Machine-learning estimates, not calculations

The Ca_Al-Li_Al pair in α-Al2O3 was studied in ML-estimated HSE06, where its pair binding energy for a Fermi level at mid-gap equals -0.82 eV. Within ML-estimated HSE06, Hf on Sn's site next to Sb on Sn's site in cassiterite (SnO2) is found to have a binding energy evaluated at the conduction band's bottom of 0.07 eV. A complex of the La-on-Hf substitution and one Si atom in place of a host O atom at nearest-neighbour separation in monoclinic HfO2 [P21/c] was studied in ML-predicted HSE06, where its binding energy (positive if they attract) (Fermi level at the host's own trapped hole's level) equals 0.99 eV. Within surrogate HSE06, N at a site normally held by C directly beside a single Be interstitial in C [Fd-3m] is found to have an energy lowering upon pairing, N_C(0) + Be_i(0) → N_C–Be_i(0) of 2.61 eV. Within ML-HSE06, the nearest-neighbour pair of substitutional As on the In site and substitutional Ga on the In site in bixbyite In2O3 [Ia-3] is found to have a complex binding energy, As_In(0) + Ga_In(0) → As_In–Ga_In(0) of 0.09 eV. Within ML-estimated HSE06, the Ga_Zr-W_Zr complex in monoclinic ZrO2 is found to have a binding energy for Ga_Zr(-1) + W_Zr(0) → Ga_Zr–W_Zr(-1) of 0.15 eV. An extra Mn atom between lattice sites directly beside Zr on the Ga sublattice in InGaZnO4 [P2/m] (an ordered alloy) was studied in surrogate HSE06, where its association energy for Zr_Ga(+1) + Mn_i(+3) → Zr_Ga–Mn_i(+4) equals -0.98 eV. Ga at a site normally held by Cu paired with Sr on the Cu sublattice at nearest-neighbour distance in cuprite (Cu2O) was studied in ML-HSE06, where its pair binding energy for a Fermi level at mid-gap equals 0.02 eV. Within ML-predicted HSE06, Te on N's site next to a vacancy of Si in β-Si3N4 is found to have a binding energy (positive if they attract) (Te_N(+1) + v_Si(-1) → Te_N–v_Si(0)) of 6.03 eV. Within estimated HSE06, interstitial Co next to interstitial H in rutile (TiO2) is found to have an energy lowering upon pairing, Co_i(+2) + H_i(+1) → Co_i–H_i(+3) of 0.02 eV. The first-neighbour pair formed by an interstitial Be atom and N at an interstitial site in zinc-blende SiGe [F-43m] (an ordered alloy) was studied in ML-estimated HSE06, where its binding energy (positive if they attract) (Be_i(0) + N_i(-1) → Be_i–N_i(-1)) equals 1.03 eV. Within surrogate HSE06, the Ag_Si-Cl_i complex in diamond cubic Si is found to have a pair binding energy for a Fermi level at the valence band's top of 0.71 eV. Within estimated HSE06, a nearest-neighbor pair of Lu on the Ga site and an In atom occupying a Ga site in wurtzite GaN is found to have a neutral complex dissociation energy of -0.04 eV. The Cr interstitial next to the As vacancy in zinc-blende BAs was studied in ML-HSE06, where its fixed-charge binding energy (q = 0) equals 2.86 eV. Sc on the Al site next to a Li_i interstitial in wurtzite AlN was studied in ML-predicted HSE06, where its binding energy (positive if they attract) (Sc_Al(0) + Li_i(+1) → Sc_Al–Li_i(+1)) equals 0.18 eV. As on In's site next to Se on P's site in zinc-blende InP was studied in surrogate HSE06, where its binding energy (positive if they attract) (Fermi level at the valence band's top) equals -0.93 eV. Within ML-estimated HSE06, F substituting for O and a single Cr interstitial on neighbouring sites in rutile GeO2 is found to have a binding energy at E_F = mid-gap of -0.62 eV. In on Hf's site next to Mn on Zr's site in Hf0.5Zr0.5O2 in hafnia's polar orthorhombic form, with Hf and Zr in alternate (001) planes was studied in ML-HSE06, where its complex binding energy, In_Hf(-1) + Mn_Zr(-2) → In_Hf–Mn_Zr(-3) equals -0.21 eV. Within estimated HSE06, a complex of Sn replacing a C atom and the Si vacancy in 4H-SiC is found to have a binding energy of the complex formed via Sn_C(0) + v_Si(-1) → Sn_C–v_Si(-1) of 4.16 eV. The first-neighbour pair formed by substitutional Cl on the O site and the H interstitial in hexagonal La2O3 [P-3m1] was studied in ML-HSE06, where its binding energy (positive if they attract) (Cl_O(0) + H_i(-1) → Cl_O–H_i(-1)) equals 0.25 eV. The Ti-on-Si substitution immediately neighbouring Sr at a site normally held by Hf in hafnon (HfSiO4) was studied in estimated HSE06, where its binding energy (positive if they attract) (Sr_Hf(+1) + Ti_Si(0) → Sr_Hf–Ti_Si(+1)) equals 0.27 eV. Within surrogate HSE06, the 1NN complex of the Ga-on-Ge substitution with a single Cr interstitial in alpha-Ge is found to have a stabilization energy of the pair in Ga_Ge(-1) + Cr_i(+1) → Ga_Ge–Cr_i(0) of 0.51 eV. The Ti_Zn-Cl_i complex in zinc-blende ZnSe was studied in ML-predicted HSE06, where its complex binding energy with E_F at the valence band's top equals -0.34 eV. A complex of Fe on the Mo site and substitutional P on the Mo sublattice in 2H-MoS2 [P63/mmc] was studied in ML-predicted HSE06, where its binding energy (positive if they attract) (Fermi level at the valence band's top) equals -0.02 eV. Within ML-predicted HSE06, Al on Si's site next to Sb on Si's site in α-quartz SiO2 is found to have a stabilization energy of the pair in Al_Si(-1) + Sb_Si(-1) → Al_Si–Sb_Si(-2) of -0.72 eV. Al occupying one Ga site directly beside one Mn atom in an interstitial position in zinc-blende GaAs was studied in ML-estimated HSE06, where its binding energy of the complex formed via Al_Ga(0) + Mn_i(+2) → Al_Ga–Mn_i(+2) equals 0.07 eV. Mg substituting for Be next to vanadium in an interstitial position in wurtzite BeO [P6₃mc] was studied in estimated hybrid DFT (HSE06), where its binding energy (positive = bound) for (Mg_Be–vanadiumᵢ)²⁺ formed from Mg_Be⁰ + vanadiumᵢ²⁺ equals 0.21 eV.